Fe6BAs2 (space group P4/mbm, no. 127)
functional: ML-revTPSS
mean atomic volume: 11.3 Å3/atom